| compound | symmetry | theory | energy difference between the first and second conduction bands [eV] |
|---|---|---|---|
| CsAs2P2F13 | Imm2, no. 44 | ML-DFT (r2SCAN) | 0.1 |